Machine-learning estimates, not calculations

* Pm-3n V3Si(100) on R-3m HgIn(11-20): ML-estimated r²SCAN+rVV10 work of separation 2.47 J/m^2
* film of ZrB12 (100) (Fm-3m) on Na2HgO2 (001) (I4/mmm): ML-estimated r²SCAN+rVV10 (remark: this method failed a lab check: work of separation) work of separation 0.94 J/m^2
* film of ThGe (100) (Fm-3m) on Mo2N (101) (I41/amd): ML-estimated r²SCAN+rVV10 work of separation 3.43 J/m^2
* film of Nb3Al2C (100) (P4132) on LaTe (100) (Fm-3m): ML-estimated r²SCAN+rVV10 work of separation 1.7 J/m^2